Estimates for ideal, clean interfaces

Within ML-r2SCAN+rVV10, hexagonal YSi2 (11-20) with an orthorhombic PdGe (111) overlayer is found to have a work of separation of 2.1 J m-2.
Within ML-r2SCAN+rVV10, rhombohedral RbLaSe2 (0001) with a hexagonal Ta2GaC (0001) overlayer (remark: this method failed a lab check: work of separation) is found to have a work of separation of 0.48 J m-2.
Within ML-r2SCAN+rVV10, tetragonal CuGaSe2 (110) with a tetragonal MnPd (001) overlayer (remark: this method failed a lab check: work of separation) is found to have a work of separation of 1.78 J m-2.
monoclinic Ni3Sn4 (20-1) with a cubic LaMg (110) overlayer was studied in ML-r2SCAN+rVV10, where its work of separation equals 2.34 J m-2.
tetragonal CuAl2 (101) with a tetragonal Mo2N (101) overlayer was studied in ML-r2SCAN+rVV10, where its work of separation equals 4.62 J m-2.
Pm-3m ScAl3(111) on Fm-3m NaBr(100) was studied in ML-r2SCAN+rVV10 (remark: this method failed a lab check: work of separation), where its work of separation equals 0.32 J m-2.
Within ML-r2SCAN+rVV10, trigonal Pd3P2S8 (0001) with a cubic BeS (111)B overlayer is found to have a work of separation of 0.81 J m-2.
Within ML-r2SCAN+rVV10, a film of Re (0001) on Pd2Si (0001) (remark: this method has passed no lab check, and failed one on pairs that react) is found to have a work of separation of 3.62 J m-2.
Within ML-r2SCAN+rVV10, hexagonal YB2 (11-20) with a monoclinic MoTe2 (001) overlayer is found to have a work of separation of 1.05 J m-2.
Within ML-r2SCAN+rVV10, cubic RuTe2 (100) with a cubic SrHg (100) overlayer (remark: this method failed a lab check: work of separation) is found to have a work of separation of 1.5 J m-2.
Within ML-r2SCAN+rVV10, rhombohedral KSmS2 (0001) with a hexagonal MoS2 (0001) overlayer is found to have a work of separation of 0.24 J m-2.
cubic Ba3SnO (100) with an orthorhombic TaB (111) overlayer was studied in ML-r2SCAN+rVV10, where its work of separation equals 1.72 J m-2.
Within ML-r2SCAN+rVV10, cubic BAs (111)A with a cubic Co2FeAl (111) overlayer (remark: this method failed a lab check: work of separation) is found to have a work of separation of 3.9 J m-2.
Within ML-r2SCAN+rVV10, P4/mmm MnGa(001) on Fm-3m ThN(111) is found to have a work of separation of 3.17 J m-2.
Within ML-r2SCAN+rVV10, orthorhombic Ta5B6 (010) with a hexagonal Ta4AlC3 (0001) overlayer is found to have a work of separation of 6.14 J m-2.
tetragonal Ni3P (101) with a cubic MgAu (110) overlayer was studied in ML-r2SCAN+rVV10, where its work of separation equals 2.28 J m-2.
Within ML-r2SCAN+rVV10, trigonal MgCl2 (0001) with a rhombohedral AgScO2 (11-20) overlayer is found to have a work of separation of 0.31 J m-2.
tetragonal Co2B (211) with a cubic Pd (111) overlayer was studied in ML-r2SCAN+rVV10, where its work of separation equals 4.47 J m-2.
cubic InSb (110) with a trigonal BeF2 (01-11) overlayer was studied in ML-r2SCAN+rVV10, where its work of separation equals 0.57 J m-2.
cubic Ir2P (111) with a cubic Ir (110) overlayer was studied in ML-r2SCAN+rVV10, where its work of separation equals 4.41 J m-2.
Within ML-r2SCAN+rVV10, cubic TbZn (100) with a cubic V (111) overlayer is found to have a work of separation of 3.59 J m-2.
Pbcn AlTaO4(010) on Pnma PbCl2(100) was studied in ML-r2SCAN+rVV10, where its work of separation equals 0.53 J m-2.
Within ML-r2SCAN+rVV10, cubic CaO (100) with a tetragonal FeNi (101) overlayer (remark: this method failed a lab check: work of separation) is found to have a work of separation of 1.14 J m-2.
Fm-3m Co2MnGa(110) on Pnma Sb2Se3(101) was studied in ML-r2SCAN+rVV10 (remark: this method failed a lab check: work of separation), where its work of separation equals 1.77 J m-2.
Within ML-r2SCAN+rVV10, cubic Cr3Si (100) with a hexagonal Co (10-11) overlayer is found to have a work of separation of 4.92 J m-2.
tetragonal CaCrO4 (110) with a cubic Th (111) overlayer was studied in ML-r2SCAN+rVV10 (remark: this method failed a lab check: work of separation), where its work of separation equals 3.04 J m-2.
Within ML-r2SCAN+rVV10, tetragonal Mo3B2 (201) with a hexagonal NiAs (10-10) overlayer is found to have a work of separation of 2.59 J m-2.
Within ML-r2SCAN+rVV10, Fm-3m TiN(100) on P63/mmc Na3P(0001) (remark: this method failed a lab check: work of separation) is found to have a work of separation of 0.47 J m-2.
orthorhombic PdSe2 (001) with a tetragonal ZrSiSe (001) overlayer was studied in ML-r2SCAN+rVV10 (remark: this method failed a lab check: work of separation), where its work of separation equals 0.27 J m-2.
cubic CaS (100) with a cubic CsAu (110) overlayer was studied in ML-r2SCAN+rVV10, where its work of separation equals 0.47 J m-2.
I4/mmm Pt2Si(101) on I41/amd Sn(101) was studied in ML-r2SCAN+rVV10, where its work of separation equals 2.12 J m-2.
Within ML-r2SCAN+rVV10, trigonal Li2CeP2 (0001) with a tetragonal CuAl2 (110) overlayer (remark: this method failed a lab check: work of separation) is found to have a work of separation of 1.06 J m-2.